Estimates for ideal, clean interfaces

Pm-3m ScPt (110)/Pm-3n V3Si (110) junction | ML-estimated r2SCAN+rVV10 | work of separation (WoS) 3.75 J/m2
P41212 MgAs4 (100)/Pm-3m TlCl (100) junction | ML-estimated r2SCAN+rVV10 | work of separation (WoS) 0.31 J/m2
R-3m TlErS2(0001) on I-42d AgAlSe2(101) | ML-estimated r2SCAN+rVV10 | work of separation (WoS) 0.25 J/m2
Fm-3m Al (110)/P63/mmc LiO (11-20) junction | ML-estimated r2SCAN+rVV10 (remark: this method failed a lab check: work of separation) | work of separation (WoS) 5.55 J/m2
Co(0001) on BaWO4(001) (scheelite structure) | ML-estimated r2SCAN+rVV10 (remark: this method failed a lab check: a work of adhesion's change between two substrates) | interfacial cleavage energy 0.76 J/m2
I4/m Hf5Te4 (100)/Fm-3m Au (111) junction | ML-estimated r2SCAN+rVV10 | work of separation (WoS) 1.51 J/m2
R-3m KTbS2 (10-14)/F-43m ZnSe (110) junction | ML-estimated r2SCAN+rVV10 | work of separation (WoS) 0.49 J/m2
Cd(0001) on Mo5Si3(101) (W5Si3 structure) | ML-estimated r2SCAN+rVV10 (remark: this method has passed no lab check, and failed one on pairs that react) | interfacial cleavage energy 2.17 J/m2
Pmc21 AlGaN2 (010) [wurtzite (10-10)]/Fdd2 Ba3P4 (010) junction | ML-estimated r2SCAN+rVV10 | work of separation (WoS) 1.07 J/m2
P63/mmc Nd (0001)/P4/mbm Ta3B2 (110) junction | ML-estimated r2SCAN+rVV10 | work of separation (WoS) 3.54 J/m2
Ccce AuSn4 (010)/Pm-3m SrHg (100) junction | ML-estimated r2SCAN+rVV10 | work of separation (WoS) 1.85 J/m2
Fdd2 Y3Ge5(011) on P42/n Zr3Ge(100) | ML-estimated r2SCAN+rVV10 | work of separation (WoS) 3.31 J/m2
Pnma Pd3B(010) on P-3m1 Ta2C(0001) | ML-estimated r2SCAN+rVV10 | work of separation (WoS) 4.19 J/m2
R-3c Ga2O3 (01-12)/Pnma LaFeO3 (110) junction | ML-estimated r2SCAN+rVV10 | work of separation (WoS) 1.92 J/m2
Pm-3m NbO (100)/F-43m BP (110) junction | ML-estimated r2SCAN+rVV10 (remark: this method failed a lab check: work of separation) | work of separation (WoS) 2.88 J/m2
Fd-3m Ti2C (100)/I4/mmm NbGa3 (001) junction | ML-estimated r2SCAN+rVV10 | work of separation (WoS) 3.07 J/m2